Zr-Hf-Ta-Si-O glass (cation ratio Zr:Hf:Ta:Si = 46:21:19:14) / ML-r2SCAN+rVV10 (remark: a learned potential made the glass) / mean bond length 2.048 Å
non-crystalline iron-nickel-tungsten-tantalum (72 at.% Fe, 20 at.% Ni, 5 at.% W and 3 at.% Ta) / ML-r2SCAN (remark: a learned potential made the glass) / mean bond length 2.599 Å